compound & symmetry & system & method & remark & result \\
\hline
crystalline Ru$_3$Zr on an a-HfO$_2$ substrate, interfacial oxygen 7 nm⁻² & - & - & ML-DFT-r2SCAN & a learned potential made the glass & ideal work of separation with unrelaxed surfaces 3.58 J m-2 \\
monoclinic SrAl$_2$S$_4$ & P2$_1$/c & absolute temperature 300 K & ML-DFT-r2SCAN & - & κ$_L$ (isotopically pure) 1.19 W/m-K \\
S impurity in Cu at T = 500 K & - & - & ML-DFT-r2SCAN & - & free energy change per solute atom on segregation from the bulk to grain boundaries -1.00 eV \\
Hf3NiGe3Te2Se9 & Pnnm & - & ML-DFT-r2SCAN & without LO-TO splitting & highest Γ-point phonon frequency 268 cm^-1 \\
Ge/In0.0625Al0.5Ga0.4375As on Zn0.625Cd0.375Se(001) & - & - & ML-HSE06 with spin–orbit coupling & this method failed a lab check & ΔE$_v$ (Ge relative to In$_{0.0625}$Al$_{0.5}$Ga$_{0.4375}$As) 0.86 eV \\
tetragonal Ba$_2$RbCuTe$_2$F$_2$ & P-4m2 & - & ML-DFT-HSE06 & - & predicted energy gap 2.73 eV \\
ZnInAsTe & R3m & Mg on In's site, in the growth that favours it most & ML-r²SCAN+rVV10 with HSE06 band edges & further charges may be stable & E$_{form}$ (E$_F$ at midgap) 0.54 eV \\
Rh(001) bonded to Li$_2$SiO$_3$(100) (lithium metasilicate type) & - & - & ML-r²SCAN+rVV10 with HSE06 band edges & - & φ$_{Bn}$ 3.35 eV \\
a-Si$_{0.6}$Al$_{0.4}$O$_{1.643}$N$_{0.105}$ & - & - & ML-r²SCAN with HSE06's shift & a learned potential made the glass; this method failed a lab check & predicted optical gap E$_{opt}$ from Tauc extrapolation 6.19 eV \\
Ag3Ga3SiS8 & P-4 & - & ML-r²SCAN and r²SCAN+rVV10 & - & static relative permittivity 8.6 \\
AlAsSb (Sb content 62.5%)/AlAsSb (Sb content 31.25%) heterojunction, (001) orientation, at the in-plane lattice constant of InP & - & - & ML-HSE06 with spin–orbit coupling & this method failed a lab check & ΔE$_v$ (AlAs$_{0.375}$Sb$_{0.625}$ relative to AlAs$_{0.6875}$Sb$_{0.3125}$) 0.26 eV \\
tetragonal Ca$_2$Pd$_3$ & I4$_1$/a & (001) slab & ML-DFT-r2SCAN & - & workfunction 3.11 eV \\